Learned estimates of DFT results for materials that may not exist.

Task: estimate the ML-r²SCAN result for the (1 2 1) surface of HfKLiLu2SSe5 (P2/c).
Answer: ionisation energy 5.45 eV

Task: estimate the ML-r²SCAN result for the (1 1 -1) surface of ClLaMgO5SmY (P2_1/c) (remark: 4f levels left out).
Answer: ionisation energy 5.55 eV

Task: estimate the ML-r²SCAN+U+rVV10 result for the (10-11) surface of O6SnTi2 (P-31m).
Answer: ionisation energy 7.76 eV

Task: estimate the ML-r²SCAN result for the (11-20) surface of ordered In0.5Al0.5P (R3m).
Answer: ionisation energy 5.66 eV

Task: estimate the ML-r²SCAN result for the (01-12) surface of Na2Ba3Mg5B6N12 (R-3m).
Answer: ionisation energy 3.01 eV

Q: What does ML-r²SCAN give for the (0001) surface of MgNb2WO6 (P-62m)?
A: The ionisation energy is 2.97 eV.

Task: estimate the ML-r²SCAN result for the (011) surface of BAsO3Se (P21/c).
Answer: ionisation energy 6.50 eV

Task: estimate the ML-r²SCAN+rVV10 result for the (10-10) surface of Ga2Te3 (P6_1).
Answer: ionisation energy 5.23 eV